Estimated by a model fitted to DFT

Li replacing an In atom paired with a Ni_i interstitial in CuAu-I ordered InGaAs2 (space group P-4m2) (an ordered alloy) was studied in ML-predicted HSE06, where its binding energy (positive if they attract) (between neutral defects) equals 1.74 eV.

The K_i defect and an interstitial Cl atom on neighbouring sites in diamond cubic Si (space group Fd-3m) was studied in ML-HSE06, where its association energy for Cl_i(+1) + K_i(+1) → Cl_i–K_i(+2) equals -0.02 eV.

The nearest-neighbour configuration of Re occupying one Hf site and substitutional B on the Hf site in baddeleyite-type HfO2 was studied in surrogate HSE06, where its binding energy (positive if they attract) (B_Hf(-1) + Re_Hf(-2) → B_Hf–Re_Hf(-3)) equals 0.19 eV.

Sr on Al's site next to Zn on Al's site in wurtzite AlN was studied in ML-predicted HSE06, where its binding energy for all-neutral constituents equals 0.69 eV.

A complex of the Al_Sc substitutional defect and one Mn atom in place of a host Sc atom at nearest-neighbour separation in cubic Sc2O3 was studied in estimated HSE06, where its binding energy for Al_Sc(0) + Mn_Sc(+2) → Al_Sc–Mn_Sc(+2) equals 0.3 eV.

Mg on the Ga sublattice adjacent to one Ga atom in an interstitial position in β-Ga2O3 was studied in ML-estimated HSE06, where its binding energy (positive if they attract) (between neutral defects) equals 4.17 eV.

Within ML-HSE06, the 1NN complex of La at a site normally held by Al with Sb occupying one Al site in α-Al2O3 is found to have a binding energy, neutral complex from neutral partners of 0.33 eV.

Nitrogen on the oxygen site next to tungsten on the titanium site in anatase TiO2 (space group I41/amd) was studied in surrogate HSE06, where its binding energy (Fermi level at the conduction band's bottom) equals 0.29 eV.